Surrogate-model predictions

Crystal & Space group & Case & Functional & Result \\
\hline
diamond-cubic Ge & Fd-3m & complex of a Fe interstitial and a Ni interstitial & surrogate HSE06 & binding energy (positive if they attract) (Fermi level at mid-gap) 0.21 eV \\
rutile SnO2 & - & nearest-neighbor pair of Nb at a Sn site and Ca at a Sn site & estimated HSE06 & binding energy (positive if they attract) (Fermi level at the valence band's top) 0.25 eV \\
crystalline InGaZnO4, with Ga and Zn ordered in rows & - & Ag on In's site next to I on O's site & ML-predicted HSE06 & complex binding energy for total charge +3 1.61 eV \\
cubic ZnSe & - & K at a site normally held by Zn paired with the Zr_Zn substitutional defect at nearest-neighbour distance & estimated HSE06 & neutral binding energy 2.28 eV \\
silicon & - & Cr_i interstitial next to a F_i interstitial & ML-predicted HSE06 & binding energy with pair and constituents neutral 1.73 eV \\
rutile GeO2 & - & Cr_i interstitial beside a fluorine atom occupying an oxygen site & estimated HSE06 & complex binding energy, F_O(+1) + Cr_i(0) + e⁻ → F_O–Cr_i(0) 0.43 eV \\
α-Al2O3 & R-3c & P on the Al sublattice paired with Zn substituting for Al at nearest-neighbour distance & estimated HSE06 & pair binding energy (P_Al(-4) + Zn_Al(-1) → P_Al–Zn_Al(-5)) -1 eV \\
monoclinic HfO2 & - & complex of Si substituting for Hf and a Cr interstitial & surrogate HSE06 & association energy for Si_Hf(-1) + Cr_i(-1) → Si_Hf–Cr_i(-2) 1.48 eV \\
diamond (C) & - & Li interstitial next to a Li atom at an interstitial site & ML-estimated HSE06 & binding energy (positive if they attract) (Li_i(+1) + Li_i(+1) → Li_i–Li_i(+2)) -0.52 eV \\
wurtzite AlN & - & Se_N-Mn_i complex & ML-HSE06 & binding energy (positive if they attract) (between neutral defects) 0.77 eV \\
bixbyite In2O3 & Ia-3 & tin in place of one indium atom beside calcium on the indium site & ML-estimated HSE06 & binding energy for E_F pinned at the host's own trapped hole's level -0.02 eV \\
sphalerite ZnTe & - & In-on-Zn substitution and N at a site normally held by Te on neighbouring sites & estimated HSE06 & pair binding energy for a Fermi level at mid-gap 0.61 eV \\
beta-Si3N4 & - & nearest-neighbour pair of S on the N sublattice and an empty N lattice site & ML-HSE06 & energy released by the reaction S_N(-1) + v_N(-1) → S_N–v_N(-2) 1.87 eV \\
bixbyite Sc2O3 & - & nearest-neighbour configuration of an extra H atom between lattice sites and Hf at a site normally held by Sc & ML-predicted HSE06 & binding energy, neutral complex from neutral partners 3.6 eV \\
wurtzite GaN & - & missing nitrogen atom next to interstitial fluorine & ML-predicted HSE06 & binding energy in the neutral charge state 4.13 eV \\
zincite (ZnO) & - & Ba occupying one Zn site with Cu occupying one Zn site as its nearest neighbour & ML-HSE06 & binding energy (positive if they attract) (Fermi level at the valence band's top) 0.23 eV \\
hafnon (HfSiO4) & - & Be_Si-Re_Si pair & surrogate HSE06 & Fermi-level-dependent binding energy at the conduction band's bottom -1.72 eV \\
hexagonal BN & - & Cl on the N sublattice and the Zr_B substitutional defect side by side & estimated HSE06 & binding energy (positive if they attract) (Cl_N(0) + Zr_B(-1) → Cl_N–Zr_B(-1)) 2.21 eV \\
zinc-blende CdTe & - & Na on Cd's site next to Zr on Cd's site & ML-HSE06 & stabilization energy of the pair in Na_Cd(-1) + Zr_Cd(+2) → Na_Cd–Zr_Cd(+1) 0.58 eV \\
2H-WSe2 & - & Fe_i interstitial beside an Ag atom occupying a W site & ML-estimated HSE06 & binding energy (positive if they attract) (Ag_W(-1) + Fe_i(+1) → Ag_W–Fe_i(0)) 1.49 eV \\
rutile TiO2 & P42/mnm & carbon substituting for oxygen next to magnesium at a titanium site & estimated HSE06 & charge-conserving binding energy for C_O(+6) + Mg_Ti(-2) → C_O–Mg_Ti(+4) 1.12 eV \\
tetragonal SnO & - & complex of a vanadium interstitial and a boron atom occupying a tin lattice site & ML-estimated HSE06 & E$_b$ for neutral pair from neutral constituents (positive if bound) 1.8 eV \\
HfZrO4 & Pc & P on O's site next to interstitial O, an ordered alloy & ML-estimated HSE06 & binding energy, neutral complex from neutral partners 2.9 eV \\
tetragonal SrTiO3 & - & In in place of one Sr atom beside a Ga_Ti substitution & estimated HSE06 & complex binding energy with E_F at the host's own trapped hole's level 0.12 eV \\